# Properties predicted by machine learning for known or invented materials (not simulated directly)

ML-HSE06 + spin-orbit coupling predicts that the In0.625Ga0.375As/In0.3125Al0.6875P interface (substrate: InP(001)) (remark: this method failed a lab check) has an electron barrier from the first layer into the second of 0.59 eV.
ML-r2SCAN gives CaY2PdO6 in P21/c a mean electron effective mass of 3.7 electron masses.
ML-r2SCAN predicts that CaTh2AgAs3Te in C2 (temperature: 300) has a mean lattice thermal conductivity with one isotope of each element at 300 K by the Boltzmann equation in r2SCAN of 1.55 W/(m K).
ML-r2SCAN predicts that Zn4ErBa in P6/mmm (remark: 4f levels left out) has an estimated band gap of 0.00 eV.
ML-r2SCAN+U gives LaNaSb2O7 in Imma a hole mass of 2.49 m_e.
ML-r2SCAN gives SrAl4S7 in Pmn21 a shear modulus of 17.7 GPa.
ML-r2SCAN+U and HSE06 predicts that BiMnO5Nb in P-1 has a static dielectric constant of 15.7.
ML-r2SCAN with HSE06 band edges predicts that YIr in contact with GaAs(001) (remark: this method failed a lab check) has an electron barrier of 0.32 eV.
ML-r2SCAN predicts that the ZnPdNi4 (310) surface in I422 has a work function of 4.65 eV.
ML-r2SCAN predicts that AlZn2Ni4Ge in P4/mmm has a bulk modulus of 176 GPa.
an ML model of a dielectric-dependent hybrid + spin-orbit coupling predicts that the KTa0.5Sb0.5O3/PbHfO3 interface (substrate: PrScO3(001)) (remark: this method failed a lab check) has an electron barrier from the first layer into the second of -0.19 eV.
ML-r2SCAN predicts that Se at infinite dilution in Pt has a heat of solution from its element of 1.38 eV.